# Estimates from a network trained on simulations (not simulated directly)

compound, functional, remark, estimated Tauc optical gap [eV]
"a-SiCaYON (22.9 at.% Si, 16.7 at.% Ca, 4.4 at.% Y, 29.7 at.% O and 26.3 at.% N)", ML-r²SCAN with HSE06's shift, a learned potential made the glass; this method failed a lab check, 4.5
"a-HfZrScON (32.2 at.% Hf, 3.4 at.% Zr, 2.3 at.% Sc, 37.3 at.% O and 24.9 at.% N)", ML-r²SCAN with HSE06's shift, a learned potential made the glass; this method failed a lab check, 3.4
amorphous Hf36Y32Ta29Si3 oxide, ML-r²SCAN with HSE06's shift, a learned potential made the glass; this method failed a lab check, 5.0
amorphous Al60Nb40 oxide, ML-r²SCAN with HSE06's shift, a learned potential made the glass; this method failed a lab check, 4.4
melt-quenched amorphous (TiO₂)₀.₈₃₃(GeO₂)₀.₁₂₅(La₂O₃)₀.₀₄₂, ML-r²SCAN with HSE06's shift, a learned potential made the glass; this method failed a lab check, 4.1
amorphous Si54Hf46 oxide, ML-r²SCAN with HSE06's shift, a learned potential made the glass; this method failed a lab check, 6.0
"a-SiTeON (26.5 at.% Si, 11.9 at.% Te, 30.8 at.% O and 30.8 at.% N)", ML-r²SCAN with HSE06's shift, a learned potential made the glass; this method failed a lab check, 3.1
amorphous Si52B24Al17Hf7 oxide, ML-r²SCAN with HSE06's shift, a learned potential made the glass; this method failed a lab check, 6.6